Estimates, from a fitted model

For each compound: ML-estimated bulk modulus [GPa]; ML-estimated Young's modulus [GPa]; ML-estimated volume per atom [Å³/atom]; ML-estimated formation enthalpy [eV/atom]
rhombohedral Ge1.24As0.76 (R3m) | 51 85 21.6 -0.06
Co2MoS4 | 90 123 15.56 -0.65
CoSBr (Pmmn) | 24 45.6 20.4 -0.56
Na3Si3N5 | 120 177 11.76 -1.10
HgSe0.9S0.1 | 56 39.1 27.4 -0.23
F2O6Te2Zn | 53 92 13.00 -1.43
Nb5O3 | 240 295 13.47 -1.66
Bi2Zn2Te5 | 33 46.3 30.8 -0.31
tetragonal BeSnSb2 (I-42d) | 55 75 27.2 -0.01
Zr2.2Ni2Sn0.8 | 150 175 17.18 -0.62
cubic Li0.8Pd0.2 (Im-3m) | 28 24.8 15.98 -0.22
Ir0.5Ru0.5 | 330 494 13.76 -0.04
NaLiV2O4F4 | 45 63 12.10 -2.69
Cs2NiO2 | 23 25.4 26.6 -1.34
V0.5Mo0.5 | 220 198 14.55 -0.12
VGe2 | 130 252 14.89 -0.17
CaPbO3 | 130 144 13.69 -1.99
Y6O5 | 130 183 15.49 -2.92
Fe3Mo3P | 240 278 12.91 -0.24
ZrCuS2 | 75 90 18.48 -1.31
CaCoFeAs2 | 60 92 17.01 -0.62
Mo3Sb5.37Te1.63 | 110 156 22.4 -0.17
CsF2 | 19 16.8 22.9 -2.02
Pb3PO5F | 50 55 15.99 -1.92